IrMo<sub>6</sub>Te<sub>8</sub> in P-1 was studied in ML-r2SCAN, where its estimated band gap equals 0.00 eV.
a film of Mo(110) on LiGaO<sub>2</sub>(100) (β-NaFeO2 structure) was studied in ML-r2SCAN+rVV10 (remark: this method failed a lab check), where its work of separation equals 2.51 J/m².
B<sub>2</sub>Ir<sub>2</sub>LaRh in I4/mmm was studied in ML-r2SCAN, where its estimated band gap equals 0.00 eV.
C<sub>3</sub>H<sub>7</sub>ClFN in P2<sub>1</sub>/c was studied in ML-r2SCAN+U and HSE06, where its static dielectric constant equals 4.29.
the B<sub>20</sub>CeGd<sub>3</sub>LiNi<sub>19</sub>(112) surface in C2/m was studied in ML-r2SCAN, where its adsorption energy of OOH by r2SCAN equals 1.98 eV.
Within ML-r2SCAN, the Ca<sub>2</sub>O<sub>5</sub>Sc<sub>2</sub>(111) surface in Pbca is found to have an ionization energy of 5.09 eV.
the C<sub>8</sub>H<sub>4</sub>CaO<sub>4</sub>(11-1) surface in P2<sub>1</sub>/c (from the bulk band edges) was studied in ML-r2SCAN, where its ionization energy equals 6.32 eV.
the Be<sub>4</sub>Cd<sub>2</sub>Cl<sub>18</sub>Ni<sub>3</sub>(30-1) surface in C2 was studied in ML-r2SCAN+U, where its surface energy equals 0.19 J/m2.
A H interstitial in Al<sub>2</sub>Na<sub>7</sub>Sb<sub>5</sub> in P2<sub>1</sub>/m (in the growth that favours it most) was studied in ML-r2SCAN+rVV10 with HSE06 band edges (remark: further charges may be stable), where its formation energy with Fermi level in mid gap equals 1.17 eV.
Zn migration by the vacancy mechanism in HgZn2O3 in R-3m (charge: 2, path: the easiest) was studied in ML-HSE06 on a learned potential's paths, where its migration barrier equals 0.79 eV.
Within ML-r2SCAN+rVV10, amorphous Si30Te31Se39 (remark: a learned potential made the glass) is found to have a Young's modulus of 13.3 GPa.
Within ML-HSE06 + spin-orbit coupling, Hg0.1875Zn0.8125S0.375Te0.625/In0.75Al0.25As on In0.8125Ga0.1875P(001) (remark: this method failed a lab check) is found to have a hole barrier from the first layer into the second of -0.10 eV.
Within ML-r2SCAN with HSE06 band edges, the Si(001)/VH<sub>2</sub> interface, with As segregation (remark: this method failed a lab check) is found to have an electron barrier of 0.27 eV.
Within ML-r2SCAN+rVV10 with HSE06 band edges, CrBr<sub>3</sub>(0001) on a Sr<sub>3</sub>Ti<sub>2</sub>O<sub>7</sub>(001) substrate is found to have a valence offset (film less substrate) of -1.65 eV.
RhSe<sub>4</sub>V<sub>2</sub> in C2/m was studied in ML-r2SCAN+rVV10, where its formation energy equals -0.81 eV/atom.
The (10-10) surface of DyRuBi in P-62m was studied in an ML model of the study of adsorption in HSE06+D4 (starting from r2SCAN's structures), where its adsorption energy of OH by HSE06+D4 equals -1.78 eV.
Within ML-r2SCAN, the (130) surface of HfTiO4 in C2/c is found to have an ionization energy of 7.34 eV.
Within ML-r2SCAN+rVV10, CuGe<sub>12</sub>P<sub>3</sub>Sb<sub>16</sub> in P2<sub>1</sub> is found to have a bulk modulus of 43.0 GPa.
Within ML-r2SCAN+rVV10, As<sub>30</sub>Ca<sub>21</sub>CdIn<sub>14</sub> in I4mm is found to have a hole mass of 0.66 m_e.
murdochite-type Mg<sub>6</sub>MnO<sub>8</sub> was studied in ML-r2SCAN+U, where its bulk modulus equals 149 GPa.
Ba3CaCuSi2Ni in I4mm was studied in ML-r2SCAN, where its shear modulus equals 15.0 GPa.
Within ML-r2SCAN, Ga<sub>2</sub>Ge<sub>6</sub>Ho<sub>2</sub>Rh in Cmc2<sub>1</sub> (remark: 4f levels left out) is found to have an estimated band gap of 0.00 eV.
Within ML-r2SCAN+rVV10, CrO<sub>2</sub>F<sub>2</sub> (2L) (remark: this method failed a lab check) is found to have a work of separation of 0.248 J/m².
A H interstitial in GaLiO<sub>13</sub>Sn<sub>2</sub>Ta<sub>2</sub>Zr in C222<sub>1</sub> was studied in an ML model of the study of a defect (r2SCAN, against HSE06's band edges) (remark: further charges may be stable), where its defect's formation energy in mid-gap, under the growth that favours it equals -0.26 eV.